Note: every value here is a machine-learned estimate of the named method's result; none was calculated or measured. Some random noise has been added.

Q: What is the ML-predicted HSE pairing energy (neutral defects, energy cost of separating the pair) for C on O's site next to P on O's site in HfZrO4 (Pc, an ordered alloy)? A: 2.6 eV.
In ML-predicted HSE, the interstitial trapping energy associated with the Hf_i defect attached to a dopant-vacancy complex of composition SeV in diamond-cubic Ge (Fd-3m) (remark: all defects neutral) is about 2.5 eV.
The ML-predicted r²SCAN functional places the relaxed work of separation (impurity left on the energetically preferred surface) for Sb (0001) deposited over Cl at a dose of 2.4e14 cm^-2 on ZrO2-terminated BaZrO3 (001) (remark: not checked against measurements) at 0.14 J/m^2.
For the energy of segregation (dopant at the optimal interface site minus dopant in the semiconductor) for an interstitial vanadium atom at the interface of Ge (001) with an overlayer of Nb5Si3 (relaxed from COD 1528784) (remark: an idealized interface), the ML-predicted r²SCAN value is -3.84 eV.
The ML-predicted r²SCAN prediction for the interface segregation energy (lowest-energy interface site minus semiconductor bulk site) of the V2Ga5 (relaxed from COD 9008112)/SiGe (001) interface with Ni at an interstitial site (remark: an idealized interface) is -1.3 eV.
Turning to the complex formed when interstitial Zr joins a complex of one vacancy and three Al on adjoining lattice sites in α-germanium, the ML-predicted HSE incremental binding energy (separate cluster and interstitial minus the combined complex, all neutral) amounts to about 1.75 eV.
For the S_C–Ta_Si complex in zinc-blende silicon carbide, we find the ML-predicted HSE binding energy (positive if they attract) (between neutral defects) to be about 0.70 eV.
The ML-predicted r2SCAN+rVV10 functional places the relaxed adhesion energy (work per area to split the interface, minimized over which surface keeps the impurity) for ZnO (10-10) coated with Os (0001), with C at an areal density of 3.0 nm^-2 at the boundary (remark: this method failed a lab check: a work of adhesion's change between two substrates) at 1.7 J/m^2.
In the case of an interface between PdTe and SiGe (001) containing one Cu atom in an interstitial position (remark: an idealized interface), the solute segregation energy (energy with the dopant at its preferred interface site less that with it in the semiconductor) from ML-predicted r²SCAN is -1.5 eV.
If ML-predicted r²SCAN is used for the Gd/SiGe (110) heterointerface hosting one Ru atom in an interstitial position (remark: an idealized interface), the resulting interface segregation energy is -5.1 eV.
At the ML-predicted HSE level, the binding energy (positive if they attract) (between neutral defects) for the Cd-As pair (Cd_{Ge}–As_{Ge}) in zinc-blende Si0.5Ge0.5 (F-43m, ordered alloy structure) is about 1.21 eV.
Using ML-predicted r2SCAN+rVV10, we find that the interfacial work of separation (both surfaces relaxed, impurity retained by the one that binds it more strongly) for B-terminated VB2 (0001) covered first with N at a dose of 8.0e14 cm^-2 and then with Ba (110) (remark: this method has passed no lab check, and failed one on pairs that react) is about 2.1 J/m^2.
The ML-predicted r²SCAN functional places the dopant segregation energy (best interface site relative to the semiconductor interior, negative if the interface is preferred) for a substitutional Ge atom sitting between the SixGe1−xO2 (x = 0.7) film and the Si (001) surface (remark: an idealized interface; a learned potential made the glass) at 0.2 eV.
Estimated neutral-interstitial binding energy for interstitial Pd attached to a monovacancy with one Ga substituted in its first shell in diamond-cubic Ge (Fd-3m) (ML-predicted HSE): 3.0 eV.
Question: For interstitial Zn bound to a vacancy decorated with one N on adjacent substitutional sites in Si (remark: all defects neutral), what is the binding energy of the added interstitial in ML-predicted HSE? Answer: 4.7 eV.
When Co on Si's site next to Pt on Si's site in diamond cubic Si (Fd-3m) is treated with ML-predicted HSE, the binding energy (energy cost of separating the pair) for neutral pair from neutral constituents is about 0.14 eV.
